None of the values below was calculated or measured; each is a machine-learned estimate of what the named method would yield. Some random noise has been added.

Using estimated r2SCAN, we find that the segregation energy per atom (most stable interface position minus a position inside the semiconductor) for an extra Mn atom between lattice sites at an interface site in the Re/Si(001) stack (remark: an idealized interface) is -3.10 eV.
Within the estimated HSE06 approximation, the binding energy (cost of moving the two defects far apart, all species neutral) for a defect pair in zinc-blende AlAs with substitutional Ge on the Al site next to interstitial Na takes the value 0.3 eV.
Using estimated r2SCAN+rVV10, we find that the work of separation (relaxed separated slabs minus the joined interface, per unit area, with the impurity on its preferred side) for Rh(111) on monazite-type LaPO4(010) with H at a dose of 1.0e15 cm^-2 between them (remark: this method failed a lab check: a work of adhesion's change between two substrates) is 0.6 J/m².
The short answer is that the estimated r2SCAN+rVV10 relaxed work of adhesion for the La(111)/Al-ended 312 MAX-type Ti3AlC2(0001) boundary decorated with 6.6e14 atoms/cm² of F (remark: this method has passed no lab check, and failed one on pairs that react) is about 1.59 J/m2.
For reference, the estimated HSE06 binding energy (energy released when two neutral defects form a neutral pair) for Re on the In sublattice next to Sc occupying one In site in InP is 0.1 eV.
The estimated HSE06 neutral binding energy (referenced to the two isolated neutral defects, positive if pairing is favoured) for a pair of adjacent defects in Y2O3 comprising the S interstitial and a single Ni interstitial is about 4.25 eV.
Estimated dopant segregation energy for the Al interstitial where CuGa2 (relaxed from COD 1524302) meets Ge(110) (remark: an idealized interface) (estimated r2SCAN): -2.13 eV.
Method: estimated HSE06; property: defect-pair binding energy; structure: rutile GeO2 with the Pt interstitial sitting right next to an interstitial Fe atom (remark: all defects neutral); value: 0.8 eV.
According to estimated r2SCAN, the relaxed adhesion energy (work per area to split the interface, minimized over which surface keeps the impurity) for Ag(001) on rock salt-type HfC(001) with N at 11.2 atoms per nm² between them (remark: not checked against measurements) equals about 0.76 J/m².
Estimated HSE06 predicts the defect-defect binding energy for a pair of adjacent defects in bulk 2H-MoS2 comprising a vacancy on the S sublattice and Si occupying one S site (remark: all defects neutral) to be about 0.7 eV.
The relaxed work of adhesion obtained with estimated r2SCAN for TiN(001) bonded to polar orthorhombic hafnia-type ZrO2(210) with 12.1 atoms of B per square nanometre in between (remark: not checked against measurements) is 1.0 J/m2.
For a system consisting of an extra Mn atom between lattice sites placed at the Y5Ge3-on-Si(001) interface (remark: an idealized interface), the estimated r2SCAN best-site segregation energy is -1.77 eV.
The short answer is that the estimated HSE06 pair binding energy (energy of the isolated neutral defects minus that of the neutral pair) for substitutional Re on the Al site and a single Ga atom replacing Al on neighbouring sites in θ-Al2O3 is 1.22 eV.
We consider one S atom in place of a host Si atom at the interface of Si(110) with an overlayer of NiGe (remark: an idealized interface), for which the estimated r2SCAN best-site segregation energy (interface minus semiconductor interior) is -2.2 eV.
Going by estimated r2SCAN, the relaxed separation work (lower of the values for leaving the impurity on the film or on the substrate) for an overlayer of Ag(111) on rock salt-type TiN(110) with Cl impurities at 1.2e15 cm⁻² at the buried interface (remark: not checked against measurements) should be about 1.27 J/m².
Going by estimated HSE06, the neutral-pair binding energy (positive when the pair is more stable than its separate neutral parts) for the first-neighbour pair formed by Li on a host lattice site and substitutional Hf in silicon should be about 2.8 eV.
